Machine-learning estimates, not calculations

crystal  functional  remark  result
Pm-3m TmAu(110) on Fm-3m Co2MnGa(110)  ML-predicted r2SCAN+rVV10  -  separation work 3 J m⁻²
iron(110) on top of paratellurite-type tellurium dioxide (101)  ML-predicted r2SCAN+rVV10  this method failed a lab check: a work of adhesion's change between two substrates  ideal work of separation (W_sep) 1.8 J m⁻²
tetragonal Ta3B2(111)/rhombohedral Pt2Te3(0001)  ML-predicted r2SCAN+rVV10  -  separation work 2 J m⁻²
bcc molybdenum(100)/hexagonal gallium nitride (10-10)  ML-predicted r2SCAN+rVV10  this method failed a lab check: work of separation  separation work 3 J m⁻²
orthorhombic cobalt monoboride (001)/trigonal MgAl2C2(0001)  ML-predicted r2SCAN+rVV10  this method failed a lab check: work of separation  separation work 2.8 J m⁻²
rhombohedral aluminum fluoride (11-20)/cubic rubidium hexachlorostannate (110)  ML-predicted r2SCAN+rVV10  -  separation work 0.6 J m⁻²
trigonal germanium dioxide (10-10)/monoclinic nickel phosphorus trisulfide (001)  ML-predicted r2SCAN+rVV10  -  separation work 0.6 J m⁻²
bcc cesium(111)/B2 YAg(111)  ML-predicted r2SCAN+rVV10  -  separation work 0.8 J m⁻²
Fm-3m Cu(111) on Fm-3m BaF2(111)  ML-predicted r2SCAN+rVV10  this method failed a lab check: work of separation  separation work 0.5 J m⁻²
cubic RuGe(100)/tetragonal Sr4As2O(001)  ML-predicted r2SCAN+rVV10  -  separation work 2 J m⁻²
bcc lithium(100)/orthorhombic copper monotelluride (001)  ML-predicted r2SCAN+rVV10  -  separation work 1.7 J m⁻²
Fm-3m NdSe(100) on P-62m SrAs(10-10)  ML-predicted r2SCAN+rVV10  this method failed a lab check: work of separation  separation work 1 J m⁻²
spinel zinc rhodium oxide (110)/cubic lead sulfide (110)  ML-predicted r2SCAN+rVV10  -  separation work 2.2 J m⁻²
cubic zirconium carbide (100)/cubic holmium monotelluride (100)  ML-predicted r2SCAN+rVV10  -  separation work 1.2 J m⁻²
hexagonal niobium diselenide (0001)/hexagonal indium nitride (0001)A  ML-predicted r2SCAN+rVV10  this method failed a lab check: work of separation  separation work 1.3 J m⁻²
orthorhombic SrSn(001)/hexagonal samarium(0001)  ML-predicted r2SCAN+rVV10  -  separation work 1.5 J m⁻²
hcp osmium(10-10)/cubic lead selenide (100)  ML-predicted r2SCAN+rVV10  this method failed a lab check: work of separation  separation work 2.2 J m⁻²
C15 MgCu2(111)/monoclinic Pt3Si(11-1)  ML-predicted r2SCAN+rVV10  -  separation work 3.5 J m⁻²
cubic copper tantalum sulfide (100)/tetragonal zinc germanium phosphide (100)  ML-predicted r2SCAN+rVV10  -  separation work 0.9 J m⁻²
ruthenium(0001) on top of B-terminated aluminium diboride-type magnesium diboride (0001)  ML-predicted r2SCAN+rVV10  this method has passed no lab check, and failed one on pairs that react  ideal work of separation (W_sep) 5.7 J m⁻²
δ-NbN(100)/cubic ScPtSb(110)  ML-predicted r2SCAN+rVV10  this method failed a lab check: work of separation  separation work 1.7 J m⁻²
hexagonal PtSb(10-10)/rhombohedral KPrO2(10-14)  ML-predicted r2SCAN+rVV10  this method failed a lab check: work of separation  separation work 0.6 J m⁻²
fcc platinum(100)/bcc sodium(110)  ML-predicted r2SCAN+rVV10  -  separation work 2.3 J m⁻²
marcasite-type nickel diantimonide (010)/orthorhombic dicobalt silicide (001)  ML-predicted r2SCAN+rVV10  -  separation work 2.3 J m⁻²
cubic Nb3Al2C(110)/pyrochlore gadolinium stannate (110)  ML-predicted r2SCAN+rVV10  this method failed a lab check: work of separation  separation work 2.2 J m⁻²
CuAu(101) on top of FeB-type zirconium monosilicide (111)  ML-predicted r2SCAN+rVV10  this method has passed no lab check, and failed one on pairs that react  ideal work of separation (W_sep) 2.6 J m⁻²
cubic gallium antimonide (110)/cubic strontium oxide (100)  ML-predicted r2SCAN+rVV10  -  separation work 0.4 J m⁻²
oP10-CrB4(100)/fcc copper(111)  ML-predicted r2SCAN+rVV10  -  separation work 3.5 J m⁻²
Fm-3m Au(111) on I-42d SiO2(101)  ML-predicted r2SCAN+rVV10  this method failed a lab check: work of separation  separation work 1.5 J m⁻²
Pnna GeAsSe(001) on P42/nmc ZrO2(001)  ML-predicted r2SCAN+rVV10  -  separation work 0.5 J m⁻²
Pm-3m ErMg(111) on Ccce AuSn4(010)  ML-predicted r2SCAN+rVV10  -  separation work 2.5 J m⁻²
hexagonal Ta2GaC(0001)/wolframite indium niobate (010)  ML-predicted r2SCAN+rVV10  this method failed a lab check: work of separation  separation work 2.8 J m⁻²